Estimates for ideal, clean interfaces

{"formula": "β-Mn-type Mo3Al2C (100)/cubic TaN (100) junction", "xc": "surrogate r2SCAN+rVV10", "interfacial work of separation [J m-2]": 4.01}
{"formula": "tetragonal Zr2Si (001)/orthorhombic Ba2ZnAs2 (010) junction", "xc": "surrogate r2SCAN+rVV10", "remark": "this method failed a lab check: work of separation", "interfacial work of separation [J m-2]": 1.67}